Q: What does ML-r2SCAN+rVV10 give for cubic Cu(100) deposited on cubic PdGa(100) (remark: this method failed a lab check)?
A: The work of separation (WoS) is 2.75 J m-2.

Q: What does ML-r2SCAN+rVV10 give for orthorhombic CaZrO₃(100) deposited on orthorhombic Ag₃PS₄(010) (remark: this method failed a lab check)?
A: The work of separation (WoS) is 0.72 J m-2.

Task: estimate the ML-r2SCAN+rVV10 result for Fm-3m PbSe(110) on Immm RbO(011), fit 2 (remark: this method failed a lab check).
Answer: work of separation (WoS) 0.34 J m-2

Task: estimate the ML-r2SCAN+rVV10 result for cubic NiAl(110) deposited on cubic CaTe(100) (remark: this method failed a lab check).
Answer: work of separation (WoS) 0.78 J m-2

Q: What does ML-r2SCAN+rVV10 give for cubic ZrO₂(110) deposited on rhombohedral PtCoO₂(0001) (remark: this method failed a lab check)?
A: The work of separation (WoS) is 3.19 J m-2.

Q: What does ML-r2SCAN+rVV10 give for cubic PdGa(100) deposited on hexagonal InN(10-10) (remark: this method failed a lab check)?
A: The work of separation (WoS) is 2.06 J m-2.

Task: estimate the ML-r2SCAN+rVV10 result for cubic LiBr(100) deposited on orthorhombic AlInN₂(010) [wurtzite (10-10)], coincidence cell 3 (remark: this method failed a lab check).
Answer: work of separation (WoS) 0.80 J m-2

Q: What does ML-r2SCAN+rVV10 give for tetragonal Sn(110) deposited on cubic Zn(111) (remark: this method failed a lab check)?
A: The work of separation (WoS) is 1.07 J m-2.

Q: What does ML-r2SCAN+rVV10 give for cubic MgIn₂S₄(100) deposited on cubic Ac(100) (remark: this method failed a lab check)?
A: The work of separation (WoS) is 2.89 J m-2.

Q: What does ML-r2SCAN+rVV10 give for monoclinic MgWO₄(010) deposited on monoclinic In₆S₇(001) (remark: this method failed a lab check)?
A: The work of separation (WoS) is 0.36 J m-2.

Q: What does ML-r2SCAN+rVV10 give for tetragonal AgIn₅Se₈(001) deposited on monoclinic TaON(111), coincidence cell 2 (remark: this method failed a lab check)?
A: The work of separation (WoS) is 0.46 J m-2.

Q: What does ML-r2SCAN+rVV10 give for Pm-3m ScRh3(100) on I-42m Cu2ZnGeSe4(001) (remark: this method failed a lab check)?
A: The work of separation (WoS) is 2.40 J m-2.

Q: What does ML-r2SCAN+rVV10 give for Fm-3m ScSe(100) on P4/nmm LaCuOS(102), fit 2 (remark: this method failed a lab check)?
A: The work of separation (WoS) is 0.96 J m-2.

Q: What does ML-r2SCAN+rVV10 give for cubic K₂Pt(111) deposited on tetragonal FePt(001) (remark: this method failed a lab check)?
A: The work of separation (WoS) is 1.43 J m-2.

Q: What does ML-r2SCAN+rVV10 give for tetragonal MgF₂(110) deposited on monoclinic Pb₂O₃(100) (remark: this method failed a lab check)?
A: The work of separation (WoS) is 0.55 J m-2.

Q: What does ML-r2SCAN+rVV10 give for tetragonal CaWO₄(112) deposited on cubic HgF₂(111) (remark: this method failed a lab check)?
A: The work of separation (WoS) is 1.09 J m-2.